Calculated results with some random noise added

We ran approximate r2SCAN on N migration by the interstitial mechanism in ZnSe (F-43m) (zinc-blende, charge +1, unpaired electrons: 2) (remark: If the spin changes on the way, to 0 unpaired electrons, the barrier in r2SCAN could be as low as 0.99 eV; If the spin changes on the way, to 0 unpaired electrons, the barrier in HSE06 could be as low as 1.06 eV; In r2SCAN, in the smaller cell, this record's own spin lies at only 0.99 eV at the highest saddle of the path with 0 unpaired electrons) and found that its long-range migration barrier (in all three dimensions) is 1.57 eV.
We ran approximate r2SCAN on diffusing H interstitials in the -1 charge state in bixbyite Sc2O3 and found that its migration enthalpy (in all three dimensions) is 1.04 eV.